Output of a DFT surrogate for possibly hypothetical materials:

When Fe_Sn in MgBeSn2P4 (I-4) is calculated with ML-DFT-HSE06 (remark: further charges may be stable), the charge-state transition level (+/0) referenced to the VBM is 0.01 eV. We ran ML-DFT-r2SCAN on the (100) facet of Cr7Te8 (C2/m) and found that its work function is 4.73 eV. When Si0.71875Ge0.28125/Zn0.4375Cd0.5625S on Ge(110) is calculated with ML-HSE06+SOC (remark: this method failed a lab check), the conduction-band offset (second layer minus the first layer) is -0.14 eV. When SrNd2Co2Si3O12 (I4_1/acd) is calculated with ML-r²SCAN+U, the E_form is -3.04 eV atom⁻¹. When a-Ta11.7Ge9.7Y6.7Al5.3O66.6 is calculated with ML-DFT-HSE06 (remark: a learned potential made the glass), the estimated bandgap energy with band tails included is 4.97 eV. When amorphous Ca45Ta31Se24 oxide is calculated with ML-r²SCAN+rVV10 (remark: a learned potential made the glass), the E-modulus is 66 GPa. When CuGa3O6 (Cm) is calculated with ML-DFT-HSE06, the ion-clamped dielectric constant is 4.75. When a-Ti25.7Mg11.5O62.8 is calculated with ML-r²SCAN+rVV10 (remark: a learned potential made the glass), the mass per unit volume is 3.74 g/cm³.